Surrogate-model predictions for possibly hypothetical materials (not calculations)

Calculations on a triclinic C<sub>21</sub>H<sub>24</sub>O<sub>8</sub>S<sub>2</sub>(013) slab (space group P1, No. 1) with ML-r²SCAN yield an ionization potential of 5.76 eV.
Calculations on a monoclinic Si<sub>2</sub>TeSe<sub>3</sub>(100) slab (space group Cm, No. 8) with ML-r2SCAN+rVV10 yield an ionization potential of 5.60 eV.
Calculations on a tetragonal Cs<sub>2</sub>MgZrO<sub>4</sub>(100) slab (space group I-4, No. 82) with ML-r²SCAN yield an ionization potential of 4.31 eV.
With ML-r²SCAN, we obtain for an orthorhombic potassium dihydrogen arsenate(110) slab (space group Pna2<sub>1</sub>, No. 33) an ionization potential of 6.66 eV.
Calculations on a cubic YFeF<sub>6</sub>(331) slab (space group Fm-3m, No. 225) with ML-r2SCAN+U yield an ionization potential of 8.77 eV.
Calculations on the (301) surface of RbIrS2 (space group P4/mbm) with ML-r2SCAN+rVV10 yield an ionization potential of 3.36 eV.
With ML-r²SCAN, we obtain for a monoclinic Ba<sub>2</sub>LaF<sub>7</sub>(001) slab (space group Cm, No. 8) an ionization potential of 7.51 eV.
Calculations on a monoclinic TlAgMgZnSe<sub>4</sub>(010) slab (space group Pc, No. 7) with ML-r²SCAN yield an ionization potential of 5.89 eV.
With ML-r2SCAN+rVV10, we obtain for an orthorhombic Sc<sub>2</sub>Po<sub>2</sub>Te(012) slab (space group Pnma, No. 62) an ionization potential of 5.04 eV.
With ML-r2SCAN+rVV10, we obtain for a triclinic AgCaN<sub>2</sub>S<sub>6</sub>(01-1) slab (space group P-1, No. 2) an ionization potential of 5.71 eV.
With ML-r²SCAN, we obtain for a rhombohedral Ba<sub>8</sub>La<sub>15</sub>FeO<sub>32</sub>(10-11) slab (space group R-3m, No. 166) an ionization potential of 3.54 eV.
Calculations on the (11-1) surface of GeO2 (space group P21/c) with ML-r²SCAN yield an ionization potential of 8.27 eV.